Rough figures, taken from calculations and perturbed at random

| compound | system | theory | migration enthalpy (within the (1 0 0) plane) [eV] |
|---|---|---|---|
| monoclinic HfO2 | +3 state of interstitial N | approximate r2SCAN | 1.86 |